Calculated results with some random noise added

α-quartz SiO2 [P3221], Sn on Si's site next to Zr on Si's site by approximate HSE06 => binding energy Eb ((Sn_Si–Zr_Si)^{•} from Sn_Si^{×} + Zr_Si^{×} + h⁺, energy cost of separating the pair) 0.03 eV